Estimates, from a fitted model

ML-estimated highest optical phonon frequency [cm⁻¹]
La2SF4: 439
Y5TaGe2O14: 864
AgCo0.5Mn0.5O2.06: 661
Dy₀.₁₅Y₀.₈₅VO₄: 893
BaMoC₂: 1295
CaN: 1076
Fe₀.₉₇₁Mn₀.₁₂Al₁.₉₀₈O₄: 787
rhombohedral CsScO₂ (No. 166): 583
KYO₂: 468
Ba2CoH6: 1701
Ta3CCuN7: 1792
NaLa4Mo2BrO14: 870
FeRh₃: 235
Na0.004O2Rb1.996: 789
VB₁.₅O₀.₅: 868
KBr₀.₀₆I₀.₉₄: 111
Tl₆Ag₂Rh₂Pd₃F₂₆: 576
TiP₃: 478
AgNH₂: 2891
Rb₃LuP₂O₈: 1100
Cu₂CoH₆: 1762
cubic Ho₀.₉₉La₀.₀₁N (No. 225): 310
CuH₄Pb₂(BrO₂)₂: 3055
Pd3Se4: 235